Values estimated by a neural network for materials that may not exist

Compound  Symmetry  Theory  Unscreened plasma energy of free electrons [eV]
YbAlSi2 (ytterbium aluminum silicide)  #63  ML-r2SCAN  3.50
intermetallic Hf2TaAlY8  #191  ML-r2SCAN  2.02
intermetallic Y2AlMg  #44  ML-r2SCAN  3.07
intermetallic Mn2MgRh  #123  ML-r2SCAN  3.64
intermetallic Sr3Sn5  #63  ML-r2SCAN  2.57
Sc4SiC2S  #187  ML-r2SCAN  3.44
CaYCuGa  F-43m  ML-r2SCAN  4.62
BaRh3Ge2  Imma  ML-r2SCAN  3.74